Estimates from a network trained on simulations for materials that may not exist (not simulated directly):

Q: What does ML-r2SCAN meta-GGA give for crystalline LuTaN2 on amorphous Al2O3 (remark: a learned potential made the glass)?
A: The unrelaxed work of adhesion is 1.42 J m-2.

Task: estimate the ML-r2SCAN meta-GGA result for the HfSn/amorphous SiO2 interface (remark: a learned potential made the glass).
Answer: unrelaxed work of adhesion 0.46 J m-2

Q: What does ML-r2SCAN meta-GGA give for crystalline Ti3AlC4 on amorphous Al2O3 with 7 O/nm² between them (remark: a learned potential made the glass)?
A: The unrelaxed work of adhesion is 2.34 J m-2.

Task: estimate the ML-r2SCAN meta-GGA result for the Lu3Zr/amorphous HfSiO4 interface (remark: a learned potential made the glass).
Answer: unrelaxed work of adhesion 3.39 J m-2